| Compound | Symmetry | Theory | Threshold energy for direct absorption of 1 per micrometer [eV] |
|---|---|---|---|
| Te13H12ClNO2 | No. 2 | ML-r2SCAN+rVV10 shifted to the HSE06 gap | 1.51 |
| Na2LuYSe4 | No. 164 | ML-r2SCAN+rVV10 shifted to the HSE06 gap | 3.59 |
| BaSrGd2Y2S8 | No. 129 | ML-r2SCAN+rVV10 shifted to the HSE06 gap | 2.63 |
| NaSr2TcN4 | No. 11 | ML-r2SCAN shifted to the HSE06 gap | 2.98 |
| Ra2Ca2Hf3O10 | No. 19 | ML-r2SCAN shifted to the HSE06 gap | 5.63 |
| C16H13Br2ClF2O3 | No. 4 | ML-r2SCAN+rVV10 shifted to the HSE06 gap | 4.49 |
| ZnFe2Co7As7O32 | No. 2 | ML-r2SCAN+U shifted to the HSE06 gap | 2.75 |
| Th2N2S | P63/mmc | ML-r2SCAN shifted to the HSE06 gap | 3.27 |
| TlCaS2Cl | No. 62 | ML-r2SCAN shifted to the HSE06 gap | 2.53 |
| C3H9Br3GaOP | No. 9 | ML-r2SCAN+rVV10 shifted to the HSE06 gap | 5.76 |
| BaMgGaSiH3 | P3m1 | ML-r2SCAN shifted to the HSE06 gap | 1.73 |
| Zr3BN5 | No. 14 | ML-r2SCAN shifted to the HSE06 gap | 2.47 |